At the ML-HSE06 with spin–orbit coupling level, the interface of Al0.0625Ga0.9375As0.375P0.625 with InAs on GaAs(001) (remark: this method failed a lab check) shows a conduction band offset E_c(InAs) − E_c(Al0.0625Ga0.9375As0.375P0.625) of -0.8 eV. According to ML-HSE06 with spin–orbit coupling, Zn0.375Cd0.625Se/CdS on InP(001) (remark: this method failed a lab check) has a conduction band offset E_c(CdS) − E_c(Zn0.375Cd0.625Se) of -0.1 eV. At the ML-HSE06 with spin–orbit coupling level, the interface of InAs0.5625P0.4375 with AlAs on GaAs(110) (remark: this method failed a lab check) shows a conduction band offset E_c(AlAs) − E_c(InAs0.5625P0.4375) of 0.5 eV. According to ML-HSE06 with spin–orbit coupling, the interface of MgS0.875Se0.125 with GaAs0.375P0.5625Sb0.0625 on ZnSe(001) (remark: this method failed a lab check) has a conduction band offset E_c(GaAs0.375P0.5625Sb0.0625) − E_c(MgS0.875Se0.125) of -0.3 eV.